Approximate values from a learned model for possibly hypothetical materials (not calculations):

Pt3Te4 on top of c-BN(001) was studied in ML-r2SCAN with HSE06 band edges (remark: this method failed a lab check), where its n-type SBH equals 3.37 eV.

Within ML-r2SCAN+rVV10, Sc4AsTe3(10-10) surface (space group R-3m) is found to have a work function Φ of 3.82 eV.

SnFeMn2 (space group Fm-3m) was studied in ML-GGA-PBEsol, where its resistivity ρ at 300 K equals 51 μΩ cm.

Within ML-r²SCAN, a neutral vacant Y site (Va_Y) in YAsS (space group Pnma) (Y-rich) is found to have an energy of formation of 7.40 eV.

Bi2HfTi (space group P4mm) was studied in ML-r²SCAN, where its resistivity ρ at 300 K equals 24.2 μΩ cm.

A neutral vacant Nb site (Va_Nb) in NbY6O12 (space group R-3) (Nb-rich) was studied in ML-r²SCAN, where its energy of formation equals 14.34 eV.

a tetragonal TaO2(100)/tetragonal FeF2(101) Schottky contact was studied in ML-r2SCAN+rVV10 with HSE06 band edges (remark: this method failed a lab check), where its n-type SBH equals 1.71 eV.

Within ML-r²SCAN, amorphous SiO2/HfO2 with an oxide layer of 50% Dy and 50% Te (remark: a learned potential made the glass; this method failed a lab check; the HfO2 is largely crystalline) is found to have a threshold voltage shift ΔV_th of -0.483 V.

Within ML-r2SCAN+rVV10, the Pd(110)/ML SnO contact is found to have an ideal work of separation (unrelaxed) of 2.58 J/m².

Within ML-r2SCAN+rVV10, P0.37Al0.3K0.17Si0.16O1.78 glass (remark: a learned potential made the glass) is found to have a formation energy per atom (E_form) of -2.78 eV/atom.

GaTi2Si (space group P4/mbm) was studied in ML-r²SCAN, where its estimated bandgap equals 0.00 eV.

GaLiO2(0 0 1) surface (space group Pbcm) was studied in ML-r²SCAN, where its ionisation energy equals 6.35 eV.

Within ML-r²SCAN, Pt6IrTm (space group P4/mmm) is found to have a shear elastic modulus of 80 GPa.

amorphous Co78Ti22 oxide was studied in ML-r2SCAN with HSE06's shift (remark: a learned potential made the glass; this method failed a lab check), where its estimated Tauc gap equals 3.79 eV.

the junction between β-Al1.25In0.5Ga0.25O3 and β-Al0.75In0.5Ga0.75O3, strained to β-Al0.25Ga1.75O3 (010) was studied in an ML model of a dielectric-dependent hybrid+SOC (remark: this method failed a lab check), where its CBM of β-Al0.75In0.5Ga0.75O3 relative to β-Al1.25In0.5Ga0.25O3 equals -0.46 eV.

IrGa3Mg2O8 (space group R-3m) was studied in ML-r²SCAN, where its conduction-band effective mass equals 0.35 m_e.